These calculated values have been blurred a little, so none is exact

{"formula": "α-quartz SiO2", "case": "Cu atom at an interstitial site beside S at an O site", "xc": "approximate HSE06", "remark": "S_O–Cu_i(+2) is lower with its parts further apart", "ε(+2/+1) referenced to the valence band edge [eV]": 1.39}
{"formula": "HfSiO4", "case": "Mg(i) [+2], zircon-type", "xc": "approximate r2SCAN", "migration barrier (along [0 0 1]) [eV]": 0.12}
{"formula": "monoclinic HfO2", "case": "Ba on Hf's site next to Ba on Hf's site", "xc": "approximate HSE06", "binding energy at E_F = the conduction band's bottom [eV]": 0.59}
{"formula": "Ge", "sg": "Fd-3m", "case": "Sn on interstitial sites in charge state 0, diamond-cubic", "xc": "approximate r2SCAN", "remark": "The lowest form's or the saddle's largest moves, in the smaller cell and then in HSE06, add up to over 0.8 Å, so HSE06's value is less sure", "activation energy for migration (in all three dimensions) [eV]": 0.94}
{"formula": "rock-salt MgO", "case": "titanium in place of one magnesium atom", "xc": "approximate HSE06", "transition level above valence band (+2/+1) [eV]": 3.34}
{"formula": "wurtzite GaN", "sg": "P63mc", "case": "vacancy of Ga next to interstitial F", "xc": "approximate HSE06", "remark": "v_Ga–F_i(0) can rearrange into a lower defect; v_Ga–F_i can rearrange into a lower defect; F_i can rearrange into a lower defect", "binding energy (positive if they attract) (v_Ga(+1) + F_i(-1) → v_Ga–F_i(0)) [eV]": 2.81}
{"formula": "zinc-blende GaAs", "case": "Ga_As-Ga_As pair", "xc": "approximate HSE06", "binding energy (positive if they attract) (Ga_As(0) + Ga_As(0) → Ga_As–Ga_As(0)) [eV]": 0.56}
{"formula": "wurtzite AlN", "case": "N vacancy and an interstitial H atom on neighbouring sites", "xc": "approximate HSE06", "binding energy (positive if they attract) (v_N(-1) + H_i(-1) → v_N–H_i(-2)) [eV]": 0.33}
{"formula": "anatase TiO2", "case": "extra H atom between lattice sites adjacent to one H atom in an interstitial position", "xc": "approximate HSE06", "binding energy of the neutral pair [eV]": -0.27}
{"formula": "ZrSiO4", "sg": "I41/amd", "case": "complex of Al on the Si site and La on the Zr site", "xc": "approximate HSE06", "neutral-state association energy [eV]": -0.61}
{"formula": "monoclinic ZrO2", "case": "Hf on Zr's site next to interstitial O", "xc": "approximate HSE06", "+2/0 transition level relative to the CBM (downward) [eV]": 4.41}
{"formula": "BN", "sg": "P63/mmc", "case": "interstitial Al atom [+1], hexagonal", "xc": "approximate HSE06", "migration barrier (within the (0 0 1) plane) [eV]": 0.52}
{"formula": "CdTe", "sg": "F-43m", "case": "Al on Cd moving with a neighbouring V_Cd carrying total charge -1, zinc-blende", "xc": "approximate r2SCAN", "migration barrier (in all three dimensions) [eV]": 1.6}
{"formula": "3C-SiC", "case": "interstitial H atom as a nearest neighbour of the Si vacancy", "xc": "approximate HSE06", "remark": "v_Si–H_i(+1) can rearrange into a lower defect; v_Si–H_i can rearrange into a lower defect; v_Si can rearrange into a lower defect", "fixed-charge binding energy for v_Si(0) + H_i(+1) → v_Si–H_i(+1) [eV]": 2.54}
{"formula": "Al2O3", "case": "interstitial Fe [+2], corundum", "xc": "approximate r2SCAN", "remark": "At the highest saddle the closed shell isn't the lowest electronic state; If the spin changes on the way, to 4 unpaired electrons, the barrier in r2SCAN could be as low as 3.06 eV; If the spin changes on the way, to 4 unpaired electrons, the barrier in HSE06 could be as low as 2.54 eV; If the spin changes on the way, to 2 unpaired electrons, the barrier in r2SCAN in the smaller cell could be as low as 3.61 eV", "migration barrier (along [0 0 1]) [eV]": 5.2}
{"formula": "beta-Ga2O3", "sg": "C2/m", "case": "Mg occupying one Ga site paired with the H_i defect at nearest-neighbour distance", "xc": "approximate HSE06", "E(+1/0) − E_VBM [eV]": 0.99}